Estimated by a model fitted to DFT

At the ML-r²SCAN+rVV10 level, hexagonal Sr(0001)/cubic Sc3InN(111) shows a work of separation of 1.73 J m⁻².
At the ML-r²SCAN+rVV10 level, P63mc CdBr2(0001) on R-3m RbSmO2(0001) shows a work of separation of 0.26 J m⁻².
According to ML-r²SCAN+rVV10, Ni(111) on a Hf-terminated HfB2(0001) (aluminium diboride structure) substrate (remark: this method has passed no lab check, and failed one on pairs that react) has a work of separation of 5.38 J m⁻².
At the ML-r²SCAN+rVV10 level, tetragonal AgIn5Se8(001)/tetragonal CdGeAs2(100) shows a work of separation of 0.5 J m⁻².